Machine-learning estimates, not calculations

According to ML-r2SCAN+rVV10, the Pb(001)–Al-terminated V2AlC(0001) interface (remark: this method has passed no lab check, and failed one on pairs that react) has a work of separation of 1.4 J/m².
At the ML-r2SCAN+rVV10 level, β-Mo2N(001) on a tetragonal Y2BiO2(001) substrate shows a work of separation of 2.2 J/m².
At the ML-r2SCAN+rVV10 level, the Ba(110)–baddeleyite-type HfO2(111) interface (remark: this method failed a lab check: a work of adhesion's change between two substrates) shows a work of separation of 0.9 J/m².
According to ML-r2SCAN+rVV10, hexagonal Ta4AlC3(0001) on a wurtzite CuI(10-10) substrate (remark: this method failed a lab check: work of separation) has a work of separation of 1.5 J/m².
At the ML-r2SCAN+rVV10 level, cubic SrMg(111) on a cubic CaSe(100) substrate (remark: this method failed a lab check: work of separation) shows a work of separation of 0.6 J/m².
At the ML-r2SCAN+rVV10 level, monoclinic Pd7Se2(100) on a rhombohedral Al2O3(01-12) substrate (remark: this method failed a lab check: work of separation) shows a work of separation of 1.1 J/m².
At the ML-r2SCAN+rVV10 level, the Ce(111)–MoSi2(001) interface (remark: this method has passed no lab check, and failed one on pairs that react) shows a work of separation of 3.2 J/m².
According to ML-r2SCAN+rVV10, P4/mbm Hf3Si2(111) on Cmcm CaAg(010) has a work of separation of 1.8 J/m².
At the ML-r2SCAN+rVV10 level, orthorhombic Pd3S(001) on a cubic NaF(100) substrate (remark: this method failed a lab check: work of separation) shows a work of separation of 0.5 J/m².
At the ML-r2SCAN+rVV10 level, Pmmn Cu3Al(021) on C2/m NbAs2(10-1) shows a work of separation of 2 J/m².
According to ML-r2SCAN+rVV10, cubic YZn(100) on an ε-Cu15Si4(100) substrate has a work of separation of 3.2 J/m².
At the ML-r2SCAN+rVV10 level, P-4m2 Si3Ge(110) [diamond structure (100)] on Cmce Bi2TeO6(010) shows a work of separation of 3.5 J/m².